Calculated results with some random noise added

compound & space group & case & method & remark & result \\
\hline
sapphire (Al2O3) & - & nearest-neighbor pair of an O atom at an interstitial site and C replacing an Al atom & approximate HSE06 & - & position of the -1/-3 level above the VBM 5.52 eV \\
β-Ga2O3 & - & Ti_int(+2) & approximate HSE06 & In r2SCAN a form with the displaced host atom further from the guest, or the host further rearranged, lies up to 0.2 eV below the lowest compact form; In r2SCAN, at the highest saddle, a mostly filled level lies 0.21 eV above the host's conduction edge, so with that method's gap the defect may not hold this charge there; The program warned of excitonic_instability at the lowest form or on the highest hop, so an electronic state may not be the lowest; At the highest saddle the closed shell isn't the lowest electronic state & migration barrier (along [0 0 1]) 1.33 eV \\
4H-SiC & - & Ga on Si's site next to interstitial H & approximate HSE06 & - & binding energy evaluated at mid-gap 1.22 eV \\
monoclinic ZrO2 & - & Mg occupying one Zr site directly beside a single O vacancy & approximate HSE06 & the host may rearrange around Mg_Zr–v_O(+2); the host may rearrange around Mg_Zr(+2) & binding energy for E_F pinned at the host's own trapped hole's level 0.38 eV \\
anatase TiO2 & I41/amd & nearest-neighbour configuration of the Y-on-Ti substitution and interstitial H & approximate HSE06 & - & charge-neutral pair binding energy 2.83 eV \\
wurtzite GaN & P63mc & nearest-neighbor pair of O replacing a N atom and In substituting for Ga & approximate HSE06 & - & binding energy (positive if they attract) (between neutral defects) 0.01 eV \\
α-quartz SiO2 & - & Ga occupying one Si site and interstitial K side by side & approximate HSE06 & - & energy lowering upon pairing, Ga_Si(-1) + K_i(+1) → Ga_Si–K_i(0) 1.41 eV \\
Y2O3 & Ia-3 & +4 state of Si_i, bixbyite & approximate HSE06 & - & migration barrier (in all three dimensions) 3.26 eV \\
monoclinic HfO2 & - & single F atom replacing O directly beside Ca occupying one Hf site & approximate HSE06 & - & binding energy evaluated at mid-gap 0.95 eV \\
zinc-blende InP & F-43m & O at a P site beside C at a P site & approximate HSE06 & - & Fermi-level-dependent binding energy at mid-gap 0.58 eV \\
wurtzite AlN & - & Zn_Al substitutional defect and the V_Al defect on neighbouring sites & approximate HSE06 & Zn_Al–v_Al can rearrange into a lower defect; v_Al can rearrange into a lower defect & binding energy (positive if they attract) (between neutral defects) 0.76 eV \\
cassiterite (SnO2) & - & zinc atom occupying a tin site paired with a missing oxygen atom & approximate HSE06 & - & binding energy (positive if they attract) (Zn_Sn(-1) + v_O(+2) → Zn_Sn–v_O(+1)) 1.78 eV \\
molybdenite (MoS2) & P63/mmc & nearest-neighbor pair of a Ta_Mo substitution and a Se_S substitution & approximate HSE06 & - & binding energy (positive if they attract) (between neutral defects) 0.45 eV \\
hexagonal La2O3 & - & nearest-neighbour pair of substitutional F on the O site and substitutional Ge on the La site & approximate HSE06 & the host may rearrange around F_O–Ge_La(-2) & transition level above valence band (-2/-4) 4.47 eV \\
zinc-blende GaAs & - & Zn replacing a Ga atom paired with an As vacancy & approximate HSE06 & v_As can rearrange into a lower defect & neutral complex dissociation energy 2.1 eV \\
SnO & P4/nmm & Si migration by the interstitial mechanism, tetragonal, charge +2 & approximate r2SCAN & r2SCAN's barrier changed by +0.76 eV from the smaller supercell to the larger, so it may not be converged in the cell's size; The r2SCAN search in 216 sites also met a path whose top is at only about 1.3 eV & activation energy for migration (within the (0 0 1) plane) 1.85 eV \\
Ge & Fd-3m & diffusing N interstitials, q = +1, diamond-cubic & approximate r2SCAN & The final single points moved r2SCAN's barrier by -0.13 eV, so it depends on the k-points, or on which electronic state a run finds & diffusion barrier (in all three dimensions) 0.43 eV \\
InGaZnO4 & P2/m & W-on-In substitution directly beside the Zn monovacancy, an ordered alloy & approximate HSE06 & - & ε(+2/+1) measured down from the conduction band edge 2.62 eV \\
silicon & - & interstitial F next to interstitial H & approximate HSE06 & - & binding energy (positive if they attract) (between neutral defects) 2.24 eV \\
HfZrO4 & Pc & complex of Sc in place of one Hf atom and a W_Hf substitution, an ordered alloy & approximate HSE06 & - & transition level above valence band (+1/0) 2.91 eV \\
orthorhombic Si2N2O & - & vacant O site in the first coordination shell of N occupying one O site & approximate HSE06 & - & stabilization energy of the pair in N_O(0) + v_O(+1) → N_O–v_O(+1) 0.64 eV \\
rock-salt MgO & - & complex of Li on the Mg site and an O vacancy & approximate HSE06 & - & binding energy in the neutral charge state 4.09 eV \\
α-quartz GeO2 & P3121 & B replacing a Ge atom & approximate HSE06 & the host may rearrange around B_Ge(+1) & +1/0 thermodynamic level (from VBM) 0.52 eV \\
SiGe & - & interstitially diffusing Zr with charge 0, ordered zinc-blende, unpaired electrons: 2 & approximate HSE06 & - & migration barrier (in all three dimensions) 2.46 eV \\
wurtzite BeO & - & interstitial H with the V_Be defect as its nearest neighbour & approximate HSE06 & - & binding energy for v_Be(-2) + H_i(+1) → v_Be–H_i(-1) 3.77 eV \\
ZnS & F-43m & Ni migration by the interstitial mechanism, zinc-blende, charge +1, unpaired electrons: 1 & approximate r2SCAN & The lowest form's or the saddle's largest moves, in the smaller cell and then in HSE06, add up to over 0.8 Å, so HSE06's value is less sure & activation energy for migration (in all three dimensions) 0.18 eV \\
CuAu-I ordered InGaAs2 & P-4m2 & extra, interstitial hydrogen atom beside sulfur on the arsenic site, an ordered alloy & approximate HSE06 & - & binding energy (positive if they attract) (S_As(+1) + H_i(+1) + 2 e⁻ → S_As–H_i(0)) 0.73 eV \\
tetragonal SrTiO3 & - & interstitial Cl in charge state +1 & approximate r2SCAN & - & migration barrier (in all three dimensions) 1.32 eV \\
AlAs & - & Sc substituting Al and migrating via a Al vacancy in the -3 charge state, zinc-blende & approximate r2SCAN & - & rate-limiting migration barrier (in all three dimensions) 1.55 eV \\
C & Fd-3m & extra, interstitial H atom beside a missing C atom & approximate HSE06 & - & binding energy (positive if they attract) (v_C(-1) + H_i(-1) → v_C–H_i(-2)) 5.51 eV \\
wurtzite ZnO & - & nearest-neighbor pair of S replacing an O atom and Ag on the Zn site & approximate HSE06 & the host may rearrange around S_O(+2) & reaction energy gain for Ag_Zn(+1) + S_O(+2) → Ag_Zn–S_O(+3) 2.41 eV \\
rhombohedral LaAlO3 & - & +3 state of B_i & approximate HSE06 & - & hopping barrier for long-range diffusion (within the (0 0 1) plane) 0.88 eV \\